Estimates from a network trained on simulations for materials that may not exist.

| crystal | symmetry | case | functional | remark | result |
|---|---|---|---|---|---|
| K₆TaVS₈ | #115 | - | ML-r²SCAN | - | clamped-ion dielectric permittivity ε(∞) 3.54 |
| Y₃Rh₂Ge | #62 | neutral V_{Rh}, at the Rh-rich extreme | ML-r²SCAN | - | E_f 1.81 eV |
| AgNbO₃–KₓAg₁₋ₓTaO₃ (x = 0.5) heterointerface, coherently strained to (001)-oriented BaTiO₃ | - | - | an ML model of a dielectric-dependent hybrid with spin–orbit coupling | this method failed a lab check | valence band lineup (AgNbO₃ measured from K₀.₅Ag₀.₅TaO₃) 0.60 eV |
| CaMg3Pd | Cmmm | - | ML-r²SCAN | - | shear modulus 20.9 GPa |
| TlK3F6 | P21/c | - | ML-r²SCAN+rVV10 | - | shear modulus 14.0 GPa |
| C6H5BKO3 | P-1 | - | ML-r²SCAN+rVV10 | - | hole eff. mass 9.7 m₀ |
| Sc5BaNi2 | I4/mcm | (101) surface | ML-r²SCAN | - | surface energy per unit area 0.88 J m⁻² |
| AgNbO3/AgTaO3 on SrTiO3(001) | - | - | an ML model of a dielectric-dependent hybrid with spin–orbit coupling | this method failed a lab check | conduction band lineup (AgTaO₃ measured from AgNbO₃) 0.79 eV |
| glassy Hf–Li–Si–Ta–O (19.3 at.% Hf, 7.7 at.% Li, 5.1 at.% Si, 4.4 at.% Ta and 63.6 at.% O) | - | - | ML-r²SCAN+rVV10 | a learned potential made the glass | modulus of elasticity 115 GPa |
| glassy Si–Ga–W–In–O (13.4 at.% Si, 12.1 at.% Ga, 6.4 at.% W, 1.7 at.% In and 66.5 at.% O) | - | - | ML-r²SCAN with HSE06's shift | a learned potential made the glass; this method failed a lab check | estimated band gap energy by the Tauc method 4.53 eV |
| CsKSnF₆ | #149 | - | ML-r²SCAN | - | effective mass of electrons 0.72 m₀ |
| C₁₅H₁₈Ge₂O₅ | #2 | - | ML-r²SCAN+rVV10 | - | effective mass of electrons 5.7 m₀ |
| CeP | #225 | - | ML-r²SCAN | - | resistivity ρ at 300 K 29.4 μΩ-cm |
| BiGa₂Te₄ | #126 | - | ML-r²SCAN | - | electronic dielectric permittivity εel (r2SCAN meta-GGA) 10.9 |
| ZnWO₄ | #15 | (111̄) surface | ML-r²SCAN | - | ionization potential (IP) 7.61 eV |
| TaFeNiPt | #47 | - | ML-r²SCAN | - | plasma frequency 3.50 eV |